* Li2Te (lithium telluride) (P6_3/mmc, No. 194): ML-r2SCAN+rVV10 me* (DOS) 0.93 m0
* Cs8K3Co3H22Pt (P-1, No. 2): ML-r²SCAN me* (DOS) 2.9 m0